Estimated by a model fitted to DFT

Ba2TiO4(10-1) with an Au(111) overlayer; ML-r²SCAN+rVV10 (remark: this method failed a lab check: work of separation); separation work 0.92 J/m^2
La2Pd2O5(110) with a TaIr3(111) overlayer; ML-r²SCAN+rVV10 (remark: this method failed a lab check: work of separation); separation work 2.1 J/m^2
ScSi(010) with an YbPd(111) overlayer; ML-r²SCAN+rVV10; separation work 2.74 J/m^2
Li3P(10-10) with a ZnTe(111)A overlayer; ML-r²SCAN+rVV10; separation work 0.88 J/m^2